BiRuO4 (P21/c); ML-HSE06; high-frequency dielectric constant 11.1
GaY on amorphous Al2O3; ML-r²SCAN (remark: a learned potential made the glass; this method failed a lab check); effective work function (EWF) 3.41 eV
Li7LaNb2O10 (lithium lanthanum niobium oxide) (P-1, No. 2), (01-1) face; ML-r²SCAN; ionization energy 5.45 eV
Ba5Nb5Si3Sb8 (Fmmm, No. 69); ML-r²SCAN+rVV10; enthalpy of formation -0.72 eV per atom
amorphous Si0.92La0.08O0.98N0.65; an ML model of a learned potential; mass per unit volume 3.01 g/cc
Li4Ga3Zr7Ir8Cu3Sn6Sb4 (Cm, No. 8); ML-r²SCAN; estimated bandgap energy 0.65 eV
Ba3Li6YAl2O9 (P-1, No. 2); ML-r²SCANh; high-frequency dielectric constant 4.22
amorphous Y34Al31B20Si15 oxide; ML-r²SCAN (remark: a learned potential made the glass); static relative permittivity 10.1
Li-Hf-Pd-In compound LiHfPdIn (F-43m, No. 216), (101) face; ML-r²SCAN; ionization energy 3.59 eV
Ba3InBO6 (R-3c, No. 167); ML-r²SCAN; high-frequency dielectric constant 3.75
amorphous Fe52Si40Al8 oxide; ML-r²SCAN+rVV10 (remark: a learned potential made the glass); energy of formation from the elements -2.60 eV per atom
monolayer α-In2Se3 (octahedral In down)/W(100); ML-r²SCAN+rVV10 with HSE06 band edges (remark: this method failed a lab check); electron injection barrier 0.07 eV
Sr2GeO4 (P21/c, No. 14); ML-r²SCAN; estimated bandgap energy 4.51 eV
CaGe2 (Pnma), Ge vacancy; ML-HSE06 (remark: further charges may be stable); charge-state transition level (0/-) referenced to the VBM 0.42 eV
Ba2Np6O13 (barium neptunium oxide) (C2/m, No. 12), (001) face, from the bulk band edges; ML-HSE06; ionization energy 3.46 eV
amorphous Ga31Si31S38; ML-r²SCAN+rVV10 (remark: a learned potential made the glass); density (d) 3.31 g/cc
interface between Zn3Sb and ZrO2; ML-r²SCAN (remark: a learned potential made the glass); unrelaxed W_ad 0.79 J/m²
Pbam PbZrO3(001)/Pa-3 RuS2(100) stack; ML-r²SCAN+rVV10 (remark: this method failed a lab check); work of separation (WoS) 1.05 J/m²
Sr3Be5Te3Se3S2 (P-3m1); ML-r²SCAN (remark: without LO-TO splitting); ω_max(Γ) 655 cm⁻¹
Nb-Co-Zn compound Nb2Co3Zn (Cm, No. 8), (021) face; ML-r²SCAN; DFT-r2SCAN adsorption energy of atomic hydrogen -0.92 eV
Zn0.0625Cd0.9375Te/MgSe0.3125Te0.6875 on Zn0.5625Cd0.4375Te(110); ML-HSE06 with spin–orbit coupling (remark: this method failed a lab check); hole barrier from the first layer into the second layer 0.97 eV
KNa3CaH12N6 (P-1); ML-HSE06; estimated bandgap energy 3.65 eV
NbN on CdS(000-1); ML-r²SCAN; energy per unit interface area -0.20 J/m²
CaZrPd2As2 (calcium zirconium palladium arsenide) (I-42d, No. 122), temperature: 300; ML-r²SCAN; lattice contribution to the thermal conductivity at 300 K (directional average, single isotope per element, r2SCAN + BTE) 2.43 W m⁻¹ K⁻¹
IrSn2 on AlGaN2(000-1); ML-r²SCAN with HSE06 band edges (remark: this method failed a lab check); electron injection barrier 2.60 eV
film of Pt2Ga3 on GaN(10-10); ML-r²SCAN with HSE06 band edges (remark: this method failed a lab check); electron injection barrier 1.17 eV
LiNO3 (P212121); ML-HSE06+D3; enthalpy of formation -0.93 eV per atom
LuY(PO4)2 (Pmmn, No. 59); ML-r²SCAN and HSE06; high-frequency dielectric constant 2.98
YZn2RhB2 (yttrium zinc rhodium boride) (Cmmm, No. 65); ML-r²SCAN; Drude plasma frequency 4.53 eV
Ba3La2O6 (I4/mmm), Ba and La on each other's sites, charge: 0; ML-r²SCAN; site-exchange energy for two neighboring atoms 0.95 eV
(104) C29H4 surface (Amm2, No. 38); ML-r²SCAN; electron work function 4.64 eV
Ra2MgTeO6 (C2/m, No. 12), V_Mg center, at the chemical potential limit most favorable to the defect; ML-r²SCAN with HSE06 band edges (remark: further charges may be stable); formation energy for E_F in the middle of the band gap 1.10 eV